Surrogate-model predictions

ML-predicted r2SCAN+rVV10 gives trigonal SrMg2Sb2 (0001) on top of cubic GaAs (100) a work of separation of 0.88 J/m².
ML-predicted r2SCAN+rVV10 predicts that Fm-3m NbN(100) on Fm-3m ThN(111) has a work of separation of 2.71 J/m².
ML-predicted r2SCAN+rVV10 gives trigonal SiTe2 (0001) on top of hexagonal Hf5Ge3 (10-11) a work of separation of 2.39 J/m².
ML-predicted r2SCAN+rVV10 gives trigonal SiTe2 (0001) on top of face-centered cubic Rh (100) a work of separation of 2.7 J/m².
ML-predicted r2SCAN+rVV10 gives Cu3Au-type HfIr3 (111) on top of cubic HgF2 (110) (remark: this method failed a lab check: work of separation) a work of separation of 2.85 J/m².
ML-predicted r2SCAN+rVV10 predicts that monoclinic Cu6Sn5 (001) on top of tetragonal ZrH2 (101) has a work of separation of 1.83 J/m².
ML-predicted r2SCAN+rVV10 predicts that hexagonal Zn (0001) on top of WC-type ZrTe (10-10) has a work of separation of 0.58 J/m².
ML-predicted r2SCAN+rVV10 gives cubic SrO (100) on top of hexagonal Na3As (0001) a work of separation of 0.46 J/m².
ML-predicted r2SCAN+rVV10 predicts that tetragonal TiGa3 (001) on top of rhombohedral RbHoSe2 (10-14) (remark: this method failed a lab check: work of separation) has a work of separation of 0.87 J/m².
ML-predicted r2SCAN+rVV10 predicts that β-Co (110) on top of B2 TmTl (110) has a work of separation of 3.1 J/m².
ML-predicted r2SCAN+rVV10 predicts that Os(0001) on Sn-ended CaSnO3(010) (orthorhombic perovskite structure) (remark: this method failed a lab check: a work of adhesion's change between two substrates) has a work of separation of 2.17 J/m².
ML-predicted r2SCAN+rVV10 predicts that tetragonal Ta3B2 (100) on top of full-Heusler Co2MnAl (100) has a work of separation of 5.11 J/m².